Calculated results with some random noise added

1. alpha-alumina, Cl_{O}–F_{O} complex: approximate HSE06 (remark: a lower state of Cl_O–F_O(+3) may be missing) transition level above valence band (+3/+2) 0.27 eV
2. hafnium oxide [Pca21], Y_{Hf}–H_{i} complex: approximate HSE06 transition level above valence band (0/-2) 4.19 eV
3. beta-Ga2O3 [C2/m], C on O's site next to F on O's site: approximate HSE06 transition level above valence band (+1/-1) 3.37 eV
4. cubic boron arsenide [F-43m], Si_{B}–Si_{B} complex: approximate HSE06 transition level above valence band (+2/+1) 1.71 eV
5. cubic indium oxide, Ge_{In}–Zn_{In} complex: approximate HSE06 transition level above valence band (+1/0) 0.65 eV
6. CaF2 [Fm-3m], La on Ca's site next to La on Ca's site: approximate HSE06 (remark: the host may rearrange around La_Ca–La_Ca(-1)) transition level above valence band (0/-1) 8.11 eV
7. hexagonal lanthanum oxide [P-3m1], F_{O}–Si_{La} complex: approximate HSE06 transition level above valence band (+2/0) 4.39 eV
8. zinc-blende gallium arsenide, S_{As}–Va_{As} complex: approximate HSE06 (remark: the host may rearrange around S_As–v_As(0); S_As–v_As(-1) can rearrange into a lower defect; the host may rearrange around S_As–v_As(-1); S_As–v_As can rearrange into a lower defect) transition level above valence band (0/-1) 1.53 eV
9. alpha-quartz SiO2 [P3221], C on Si's site next to interstitial O: approximate HSE06 (remark: C_Si–O_i(-2) is lower with its parts further apart) transition level above valence band (0/-2) 4.26 eV
10. 4H-SiC [P63mc], As on Si's site next to interstitial O: approximate HSE06 transition level above valence band (+1/-1) 2.06 eV
11. wurtzite gallium nitride, In_{Ga}–Ga_{i} complex: approximate HSE06 transition level above valence band (+3/+1) 1.7 eV
12. ordered Hf0.5Zr0.5O2 [Pc], Ta_{Hf} defect, chemically ordered alloy: approximate HSE06 transition level above valence band (+1/0) 4.44 eV
13. beta-silicon nitride, Al_{Si}–Mg_{Si} complex: approximate HSE06 transition level above valence band (-2/-3) 2.6 eV
14. c-silicon, Ga_{Si}–Cr_{i} complex: approximate HSE06 transition level above valence band (+1/0) 0.78 eV
15. zirconium silicate [I41/amd], N_{O}–N_{O} complex: approximate HSE06 transition level above valence band (0/-2) 3.48 eV
16. w-aluminum nitride, Y_{Al}–Zn_{Al} complex: approximate HSE06 transition level above valence band (0/-1) 0.5 eV
17. alpha-SnO [P4/nmm], F on O's site next to Ga on Sn's site: approximate HSE06 transition level above valence band (+2/0) 0.17 eV
18. anatase titanium dioxide [I41/amd], Nb_{Ti}–Va_{O} complex: approximate HSE06 (remark: at or just beyond a band edge in HSE06) transition level above valence band (+3/+2) 3.44 eV
19. magnesium oxide [Fm-3m], B_{Mg}–H_{i} complex: approximate HSE06 transition level above valence band (+2/0) 3.15 eV
20. h-BN [P63/mmc], Al on B's site next to a vacancy of N: approximate HSE06 transition level above valence band (+1/0) 3.14 eV
21. sinoite (disilicon dinitride oxide), B_{Si}–O_{N} complex: approximate HSE06 transition level above valence band (0/-2) 5.65 eV
22. IGZO [P2/m], N_{O}–Va_{O} complex, chemically ordered alloy: approximate HSE06 (remark: the host may rearrange around N_O–v_O(+7); N_O–v_O(+7) may not be converged; N_O–v_O(+6) may not be converged) transition level above valence band (+7/+6) -0.1 eV
23. wurtzite zinc oxide [P63mc], Mg_{Zn}–Va_{O} complex: approximate HSE06 transition level above valence band (+2/0) 1.9 eV
24. 2H-molybdenum disulfide [P63/mmc], Va_{Mo} defect: approximate HSE06 (remark: v_Mo(-3) may not be converged) transition level above valence band (-2/-3) 1.66 eV